Surrogate-model predictions

crystal & case & functional & remark & result \\
\hline
orthorhombic Si2N2O & interstitially diffusing Ru [+3] & ML-estimated r2SCAN & - & rate-limiting migration barrier 0.95 eV \\
α-SnO & P_Sn-S_O pair & ML-HSE06 & shallow levels aren't counted & +1/-1 level relative to the VBM 0.49 eV \\